Estimated by a model fitted to DFT

[surrogate HSE06] zinc-blende BAs, Be on B's site next to Zr on B's site: binding energy for Be_B(-1) + Zr_B(+1) → Be_B–Zr_B(0) = 0.5 eV
[estimated HSE06] diamond (C), complex of Be occupying one C site and the Be-on-C substitution at nearest-neighbour separation: charge-conserving binding energy for Be_C(-2) + Be_C(-1) → Be_C–Be_C(-3) = -1.48 eV
[estimated HSE06] monoclinic ZrO2, C_O-In_Zr pair: binding energy associated with C_O(+3) + In_Zr(-1) → C_O–In_Zr(+2) = 1.18 eV
[surrogate HSE06] crystalline InGaZnO4, with Ga and Zn ordered in rows, Al_Zn-Mg_In pair: E_B (neutral) = 2.84 eV
[ML-predicted HSE06] bulk hexagonal BN, C_i interstitial next to a F_i interstitial: binding energy (positive if they attract) (C_i(0) + F_i(-1) → C_i–F_i(-1)) = 1.43 eV
[ML-HSE06] β-Ga2O3, Mo on Ga's site next to Re on Ga's site: charge-conserving binding energy for Mo_Ga(0) + Re_Ga(+1) → Mo_Ga–Re_Ga(+1) = 0.21 eV
[estimated HSE06] 3C-SiC (F-43m), Ge substituting for Si immediately neighbouring Al at a site normally held by Si: neutral binding energy = -0.05 eV
[ML-estimated HSE06] Hf0.5Zr0.5O2 in hafnia's polar orthorhombic form, with Hf and Zr in alternate (001) planes, nearest-neighbor pair of Ca substituting for Zr and Br at an O site: pair binding energy for a Fermi level at the conduction band's bottom = 0.3 eV